# Approximate values from a learned model for known or invented materials (not calculations)

ClNTh (#129) by ML-DD-r²SCANH with spin-orbit coupling => estimated band gap 4.09 eV
cobalt silver oxide CoAgO₄ (#143) by ML-hybrid DFT (HSE06) => estimated band gap 1.40 eV
Ba₈GdIn₇Mg₂Ni₄ (#216) by ML-hybrid DFT (HSE06) => estimated band gap 0.00 eV
AgAl₃As₆Se₂Si₃ (#1) by ML-DD-RSH-CAM with spin-orbit coupling => estimated band gap 1.95 eV
Au₂HfMg₃Mo₁₈O₄₀ (#164) by ML-hybrid DFT (HSE06) => estimated band gap 1.82 eV
KSr7Bi3Se3 (R3) by ML-hybrid DFT (HSE06) => estimated band gap 1.53 eV
thorium vanadium oxide ThV₂O₇ (#4) by ML-hybrid DFT (HSE06) => estimated band gap 4.63 eV
KPS₄Sn (#14) by ML-hybrid DFT (HSE06) => estimated band gap 2.56 eV
KVF4 (P21/c) by ML-hybrid DFT (HSE06) => estimated band gap 3.55 eV
O₃Se (#54) by ML-hybrid DFT (HSE06) => estimated band gap 3.70 eV
Cd4Al6O13 (Iba2) by ML-DD-r²SCANH with spin-orbit coupling => estimated band gap 4.88 eV
calcium lead telluride CaPb₃Te₄ (#166) by ML-hybrid DFT (HSE06) => estimated band gap 1.47 eV